Estimates, from a fitted model

Columns: ML-estimated band gap [electron volts]; ML-estimated thermal conductivity λ [W/(m K)]; ML-estimated formation enthalpy [eV/atom]; ML-estimated melting point T_m [K]
Cs₀.₄K₀.₆H₇O₄, 6.13 1.13 -1.20 458
cubic Mn₃Fe₂Ge₃Se₁₂ [Ia-3d], 1.20 1.53 -0.52 1050
CsNb₃(TiO₆)₂, 3.23 1.63 -2.97 1701
PSBr, 2.75 2.26 -0.36 433
PbTe₀.₅₂Se₀.₄₈, 0.23 1.38 -0.42 1220
NdWB₄, 0.38 10.3 -0.57 2582
Cu₂ZnSn₀.₂Ge₀.₈S₄, 1.98 3.05 -0.58 1287
Sc₀.₆In₀.₄OF, 5.31 4.66 -3.40 1951
Cs₂Zn(SnS₃)₂, 2.87 0.74 -0.97 1011
O₃PtRb₂, 1.46 2.25 -1.20 1164
orthorhombic SrZr₀.₉₅Ti₀.₀₅O₃ [Amm2], 4.91 3.95 -3.65 2734
WI₄, 0.76 1.34 -0.18 757
Zn₀.₉In₀.₀₇P₀.₁S₀.₉₃, 2.82 3.68 -0.95 1591
NdSeCl, 2.34 1.38 -2.39 1546
Cu0.02Mg0.98O, 4.89 26.9 -3.06 2791
tetragonal La₂.₈₅NaY₀.₁₅P₂S₁₀ [I4₁/a], 3.11 0.99 -1.57 1314
RbLuW3O8, 1.03 4.08 -2.47 1866
monoclinic Li₂Ga₂SiO₆ [Cc], 5.86 5.3 -2.57 1550
Sr3BN3, 1.80 3.37 -1.04 1475
CaSrGa₃.₈Al₀.₂O₈, 4.85 3.27 -2.65 1825
YSe₀.₁₇O₁.₈₃, 4.21 2.82 -3.42 2161
Ag12As4S13, 2.05 0.332 -0.16 759
B0.25Ga0.75N, 3.99 20.0 -0.78 1946
CuNi(GeN)4, 1.42 6.7 0.00 1129